Calculated results with some random noise added

Au on Si's site next to Ge on Si's site in diamond cubic Si [Fd-3m] was studied in approximate HSE06, where its binding energy (positive if they attract) (Au_Si(+1) + Ge_Si(0) → Au_Si–Ge_Si(+1)) equals -0.37 eV.